amorphous Ge64Bi36 oxide was studied in ML-r²SCAN+rVV10 (remark: a learned potential made the glass), where its formation energy equals -1.60 eV atom⁻¹.
Within ML-r²SCAN with HSE06 band edges, interstitial F in SmF3 (Pnma) (in the growth that favours it most) (remark: further charges may be stable) is found to have a defect formation energy E^f for a mid-gap Fermi level of 0.26 eV.